{"compound": "In2Ir5Mn", "space_group": "#139", "method": "ML-DFT (r2SCAN)", "remark": "probably metallic, and in good metals electrons carry most of the heat", "lower limit of lattice thermal conductivity [W m⁻¹ K⁻¹]": 0.86}
{"compound": "BaHfSc4", "space_group": "#38", "method": "ML-DFT (r2SCAN)", "Fermi-level density of states [per eV per atom]": 1.02}
{"compound": "a-HfC (atomic ratio Hf:C = 40:60, ρ = 2.605 g/cm³)", "method": "ML-r²SCAN+rVV10", "remark": "a learned potential made the glass; the potential biases the coordination", "mean coordination number ⟨r⟩": 4.7}
{"compound": "CuGaSr", "space_group": "#189", "method": "ML-DFT (r2SCAN)", "solar absorptance αs (opaque) [%]": 38.1}
{"compound": "Ag2Bi6C6Mg9", "space_group": "#10", "method": "ML-r²SCAN+rVV10", "net magnetization [μB/atom]": 0.000}
{"compound": "Bi2SnTeTi6Zr6", "space_group": "#200", "method": "ML-DFT (r2SCAN)", "elastic stiffness constant C11 [GPa]": 184}
{"compound": "NiInSe3", "space_group": "C2/m", "method": "ML-r²SCAN+rVV10", "specific heat cv at 298 K [J/g·K]": 0.289}
{"compound": "AgMnSe4Zn2", "space_group": "#121", "method": "ML-DFT (r2SCAN)", "interband contribution to ε2 at 1.25 eV": 1.95}
{"compound": "Pd2AgGa2", "space_group": "C2/m", "method": "ML-DFT (r2SCAN)", "absorptive part ε2 of the interband dielectric function averaged from 800 to 2500 nm": 28.6}
{"compound": "YMgAg2Au4", "space_group": "P2/m", "method": "ML-DFT (r2SCAN)", "plasmonic FOM (−Re ε/Im ε) at 633 nm": 1.14}
{"compound": "CrO6Sc2Zn", "space_group": "#14", "method": "ML-r²SCAN+U", "highest spin moment in any atom-centred sphere [μ_B]": 1.68}
{"compound": "Au2Mo3Ti2", "space_group": "#12", "method": "ML-DFT (r2SCAN)", "interconnect figure of merit ρλ [×10⁻¹⁶ Ω m²]": 16.3}